MnScSi in Pnma | ML-DFT (r2SCAN) | plasma frequency 1.80 eV